ML estimates (not first-principles results).

Be35AuO36 in P3m1, trigonal; ML-r2SCAN meta-GGA; hole effective mass m_p*: 10.0 m_e
Ba3Y2TeS9 in P-3m1, trigonal; ML-r2SCAN meta-GGA; hole effective mass m_p*: 0.93 m_e